Estimated by a model fitted to DFT

| compound | symmetry | case | functional | remark | result |
|---|---|---|---|---|---|
| polar orthorhombic HfO2 | - | F_O-Fe_Hf complex | ML-HSE06 | - | complex binding energy for total charge +2 -0.06 eV |
| C-type Y2O3 | - | Mg-on-Y substitution directly beside the Ni interstitial | surrogate HSE06 | shallow levels aren't counted | +1/0 level, VBM-referenced 2.32 eV |
| 4H-SiC | P63mc | Hf on C's site next to interstitial C | surrogate HSE06 | - | binding energy at E_F = the valence band's top 0.95 eV |
| beta-Si3N4 | - | Cd on Si's site next to interstitial H | ML-estimated HSE06 | - | binding energy when E_F lies at the conduction band's bottom -0.79 eV |